Estimates from a network trained on simulations (not first-principles results)

With ML-HSE, we obtain for a (120)-oriented Ba₂MoN₅Nb surface (Fmm2, No. 42) (from the bulk band edges) an ionization potential of 4.54 eV.

With ML-HSE, we obtain for a (101)-oriented zirconium(IV) oxide surface (I4₁/amd, No. 141) (from the bulk band edges) an ionization potential of 8.38 eV.

With ML-r²SCAN, we obtain for the (001) surface of Se3Sn2 (P43212) (from the bulk band edges) an ionization potential of 5.30 eV.

With ML-r²SCAN+rVV10, we obtain for the (100) surface of CsCaP (P4/nmm) (from the bulk band edges) an ionization potential of 2.89 eV.